Formula & Symmetry & Method & Remark & Result \\
\hline
trigonal BaGeIrO$_{6}$ & P$\bar{3}$1c & ML-r²SCAN & - & shear modulus 42.5 GPa \\
tetragonal InPt$_{2}$Y$_{2}$ & P4/mbm & ML-r²SCAN & - & E$_{form}$ -1.18 eV per atom \\
In$_{0.3125}$Al$_{0.6875}$As$_{0.9375}$P$_{0.0625}$/GaAs$_{1-x}$Sb$_{x}$ (x = 0.625) heterojunction, coherently strained to (001)-oriented GaAs & - & ML-HSE06+SOC & this method failed a lab check & CBO (second layer relative to the first layer) -0.02 eV \\
monoclinic WCa$_{4}$N$_{4}$Cl$_{2}$ & P2$_{1}$/m & ML-r2SCAN+rVV10 & - & E$_{form}$ -1.73 eV per atom \\